| compound | space group | functional | result |
|---|---|---|---|
| monoclinic Sr4Nb2O9 | P2/m | ML-r2SCAN | average linear thermal expansion coefficient at 300 K 10.0 ppm/K |
| rhombohedral GaTl7O12 | R-3 | ML-r2SCAN | average linear thermal expansion coefficient at 300 K 9.0 ppm/K |
| orthorhombic Ca3In2O6 | Pmc2_1 | ML-r2SCAN, quasi-harmonic to first order | r2SCAN-calculated average linear thermal expansivity at T = 300 K 10.7 ppm/K |
| cubic ScTaMn3Co | P2_13 | ML-r2SCAN, quasi-harmonic to first order | r2SCAN-calculated average linear thermal expansivity at T = 300 K 10.5 ppm/K |
| cubic In3AlSb4 | P-43m | ML-r2SCAN+rVV10 | average linear thermal expansion coefficient at 300 K 5.2 ppm/K |
| trigonal Al3RhS6 | P3m1 | ML-r2SCAN | average linear thermal expansion coefficient at 300 K 8.7 ppm/K |
| orthorhombic RhPd2Al4 | Cmmm | ML-r2SCAN, quasi-harmonic to first order | r2SCAN-calculated average linear thermal expansivity at T = 300 K 10.4 ppm/K |
| ThB2 | P6/mmm | ML-r2SCAN, quasi-harmonic to first order | r2SCAN-calculated average linear thermal expansivity at T = 300 K 6.1 ppm/K |
| Sc6Ru7W16 | Fm-3m | ML-r2SCAN | average linear thermal expansion coefficient at 300 K 5.6 ppm/K |
| Ba6Mg23Zn | Fm-3m | ML-r2SCAN, quasi-harmonic to first order | r2SCAN-calculated average linear thermal expansivity at T = 300 K 19.8 ppm/K |
| Ca2MgPd3 | R-3m | ML-r2SCAN, quasi-harmonic to first order | r2SCAN-calculated average linear thermal expansivity at T = 300 K 14.8 ppm/K |
| NiSb3 | Im-3 | ML-r2SCAN | average linear thermal expansion coefficient at 300 K 10.7 ppm/K |
| tetragonal Y4AlSe3 | I4/mmm | ML-r2SCAN+rVV10 | average linear thermal expansion coefficient at 300 K 10.5 ppm/K |
| hexagonal Ta(CN2)N | P-6m2 | ML-r2SCAN, quasi-harmonic to first order | r2SCAN-calculated average linear thermal expansivity at T = 300 K 4.6 ppm/K |
| monoclinic MgGa2O4 | Cm | ML-r2SCAN, quasi-harmonic to first order | r2SCAN-calculated average linear thermal expansivity at T = 300 K 6.3 ppm/K |
| K3HSe2O8 | C2/m | ML-r2SCAN, quasi-harmonic to first order | r2SCAN-calculated average linear thermal expansivity at T = 300 K 27.9 ppm/K |
| tetragonal Mn5AlGe2 | I4/mmm | ML-r2SCAN, quasi-harmonic to first order | r2SCAN-calculated average linear thermal expansivity at T = 300 K 16.2 ppm/K |
| Ba3HfGeN4 | Pnna | ML-r2SCAN | average linear thermal expansion coefficient at 300 K 10.5 ppm/K |
| monoclinic Zr3AlIn2WN9 | Cc | ML-r2SCAN, quasi-harmonic to first order | r2SCAN-calculated average linear thermal expansivity at T = 300 K 4.4 ppm/K |
| K2Na4Sn6Se15 | C2 | ML-r2SCAN, quasi-harmonic to first order | r2SCAN-calculated average linear thermal expansivity at T = 300 K 23.1 ppm/K |
| cubic ZrW | Fd-3m | ML-r2SCAN | average linear thermal expansion coefficient at 300 K 5.9 ppm/K |
| Au4Zn | I4/m | ML-r2SCAN, quasi-harmonic to first order | r2SCAN-calculated average linear thermal expansivity at T = 300 K 19.4 ppm/K |
| monoclinic CuIn2AsSe2 | C2 | ML-r2SCAN+rVV10 | average linear thermal expansion coefficient at 300 K 7.2 ppm/K |
| monoclinic Y2Ta9V18Ge6W | Cm | ML-r2SCAN | average linear thermal expansion coefficient at 300 K 7.2 ppm/K |
| triclinic Mg2SnGeP4 | P-1 | ML-r2SCAN, quasi-harmonic to first order | r2SCAN-calculated average linear thermal expansivity at T = 300 K 4.9 ppm/K |
| trigonal Co2Mg4O9 | P-3c1 | ML-r2SCAN, quasi-harmonic to first order | r2SCAN-calculated average linear thermal expansivity at T = 300 K 8.7 ppm/K |
| rhombohedral CuGaO2 | R-3m | ML-r2SCAN | average linear thermal expansion coefficient at 300 K 6.9 ppm/K |
| Sc4Ti5Sn3O6 | P63/mcm | ML-r2SCAN | average linear thermal expansion coefficient at 300 K 10.3 ppm/K |
| tetragonal Ru5Si4 | P4_12_12 | ML-r2SCAN, quasi-harmonic to first order | r2SCAN-calculated average linear thermal expansivity at T = 300 K 6.8 ppm/K |
| trigonal LiCaMg | P3m1 | ML-r2SCAN, quasi-harmonic to first order | r2SCAN-calculated average linear thermal expansivity at T = 300 K 24.7 ppm/K |
| monoclinic Pr2W3O12 | C2/c | ML-r2SCAN, quasi-harmonic to first order | r2SCAN-calculated average linear thermal expansivity at T = 300 K 7.0 ppm/K |
| monoclinic ScGa7N8 | Cm | ML-r2SCAN | average linear thermal expansion coefficient at 300 K 3.7 ppm/K |